A fitted model's guesses for materials that may not exist (not first-principles results)

ML-r²SCAN predicts that AlPdScSr (R3m) has a reflectance (λ = 550 nm) of 53.6 %.